Machine-learning estimates, not calculations

1. θ-aluminum oxide, zinc–germanium defect pair (Zn<sub>Al</sub>–Ge<sub>Al</sub>): ML-predicted HSE06 pairing energy (positive if bound) for E<sub>F</sub> at midgap 0.61 eV
2. 3C-silicon carbide in F-43m, #216, nitrogen–silver defect pair (N<sub>C</sub>–Ag<sub>C</sub>): ML-estimated HSE06 pairing energy (positive if bound) for E<sub>F</sub> at midgap 0.87 eV